These calculated values have been blurred a little, so none is exact.

For a Σ17(410) grain boundary in Cu (structure 2) with C at interstitial site 2, the approximate r²SCAN segregation energy per defect is about -0.4 eV.
Result for the carbon–sodium complex (C(Si)–Na(i)) in elemental silicon-I (remark: the host may rearrange around C_Si–Na_i(0)), approximate HSE level, metastable transition level below conduction band (+1/0): 0.2 eV.
For the vacancy–fluorine complex (V(In)–F(i)) in bixbyite indium sesquioxide (remark: v_In–F_i(0) can rearrange into a lower defect; the host may rearrange around v_In–F_i(0); v_In–F_i can rearrange into a lower defect), we find the approximate HSE metastable transition level below conduction band (0/-1) to be about 0.7 eV.
The lowest energy found relative to the nearest pair (charge +2, 4.98 Å apart) for the tin–vacancy complex (Sn(Hf)–V(O)) in monoclinic hafnium dioxide (P2_1/c, no. 14), according to approximate r²SCAN, is about 0.3 eV.
Approximate HSE06 (Ansatz, on a learned potential's structure, mesh ang: 24) | the Σ5(210) grain boundary of Ir doped interstitially with S at site 1 | segregation energy per defect | about -2.14 eV
Within the approximate r2SCAN+rVV10 approximation, the work of separation for P6222 NbSi2(0001) on Fm-3m ErAs(100) takes the value 2.19 J/m².
The approximate r²SCAN solute-vacancy binding energy (positive if they attract) for vacancy-mediated chromium diffusion on the titanium sublattice in hcp titanium is about 0.16 eV.
The approximate r²SCAN data give the segregation energy (from the interior of Si) for substitutional C on Ge or Si sites at the Ge/Si(111) interface (1.95×10¹⁴ per cm²) as about -0.10 eV.
The value we adopt for the approximate HSE segregation energy (from the interior of GaN) of tin sitting on aluminum or gallium sites where the Al0.25Ga0.75N layer meets the underlying GaN(0001) (2.85×10¹⁴ per cm²) is about -0.04 eV.
At the approximate r2SCAN with HSE06 band edges level, the hole barrier for titanium monosilicide on top of silicon (100), with O segregation (remark: this method failed its lab check) is about 0.8 eV.
Turning to Mg on Si's site next to interstitial H in β-Si3N4 (P63/m), the approximate HSE binding energy (positive if they attract) (Mg_Si(-2) + H_i(+1) → Mg_Si–H_i(-1)) amounts to 2.25 eV.
If approximate r²SCAN is used for substitutional Sn on Ge or Si sites at the Ge/Si(111) interface (1.95×10¹⁴ per cm²), the resulting shift of the band offsets (Ge less Si) is 0.0 eV.
[approximate HSE] The transition level below conduction band (0/-1) for the lanthanum–hydrogen complex (La(Ca)–H(i)) in fluorite calcium difluoride (remark: the host may rearrange around La_Ca–H_i(-1)) is about 0.72 eV.
Evaluating the work of separation for germanium monosulfide (001)/rhombohedral germanium telluride (11-20) with approximate r2SCAN+rVV10 gives 0.34 J/m².
In the approximate r²SCAN description of vacancy-mediated sulfur diffusion on the arsenic sublattice in zinc-blende gallium monoarsenide (doubly positive) (remark: The guest and the vacancy have formal charges of one sign, so they may repel, and be kept together only by the definition), the top of the highest hop in which the guest moves is 2.05 eV.
System: silver at the zinc position in zinc-blende ZnS (F-43m, no. 216); functional: approximate r²SCAN; transition level above valence band (0/-1): about 0.5 eV.
